Machine-learning estimates, not calculations

1. monoclinic HfO2, defect pair of Mg at the Hf position and P at the Hf position (Mg(Hf)–P(Hf)): estimated HSE06 (remark: shallow levels aren't counted) transition level above valence band (-3/-5) 5.51 eV
2. α-Al2O3, defect pair of Lu at the Al position and P at the O position (Lu(Al)–P(O)): ML-HSE06 binding energy (positive if they attract) (Lu_Al(0) + P_O(+1) → Lu_Al–P_O(+1)) 0.49 eV
3. β-Ga2O3, defect pair of Ti at the Ga position and a Fe interstitial defect (Ti(Ga)–Fe(i)): ML-HSE06 (remark: shallow levels aren't counted) transition level above valence band (+1/0) 3.86 eV